Surrogate-model predictions

We ran estimated r2SCAN on Fe hopping between interstitial positions in rhombohedral yttrium oxyfluoride (+3 charge state) and found that its migration barrier is 2.27 eV.